Approximate values from a learned model for known or invented materials.

[ML-DFT (r2SCAN)] crystalline Nb₃YN₄/HfO₂ stack, interfacial oxygen 4.5 nm⁻² (remark: a learned potential made the glass; this method failed a lab check): effective gate work function φm,eff = 4.52 eV
[ML-BEEF-vdW, on RPBE's structures] Sr₈Zn₃Si₃Ge₄ in Amm2, no. 38, (001) surface: energy of adsorption Ead of hydrogen at the BEEF-vdW level = -0.22 eV